Rough figures, taken from calculations and perturbed at random

| Compound | Space group | Case | Theory | Remark | Result |
|---|---|---|---|---|---|
| monoclinic hafnia | - | Ti_Hf–Sr_Hf complex | approximate HSE06 | - | transition level above valence band (-2/-3) 4.33 eV |
| c-indium(III) oxide | - | C_O–C_O complex | approximate HSE06 | C_O–C_O(+8) is lower with its parts further apart; C_O–C_O(+8) may not be converged; C_O–C_O(+6) may not be converged; a level of C_O–C_O may be missing | transition level above valence band (+8/+6) 0.61 eV |
| silicon-I | - | Se_Si–As_Si complex | approximate HSE06 | - | transition level above valence band (+1/0) 0.74 eV |
| corundum (aluminum oxide) | - | V_Al–C_Al complex | approximate HSE06 | - | transition level above valence band (0/-1) 1.26 eV |
| BN | F-43m | Mg on B's site next to a vacancy of N | approximate HSE06 | - | transition level above valence band (+2/+1) 0.09 eV |
| α-quartz SiO2 | P3221 | Al on Si's site next to interstitial Cu | approximate HSE06 | the host may rearrange around Al_Si–Cu_i(-2) | transition level above valence band (0/-2) 6.67 eV |
| hexagonal gallium nitride | - | P_N–C_N complex | approximate HSE06 | - | transition level above valence band (+3/+1) 0.09 eV |
| 4H-SiC | P63mc | N on C's site next to interstitial N | approximate HSE06 | - | transition level above valence band (+2/+1) 0.17 eV |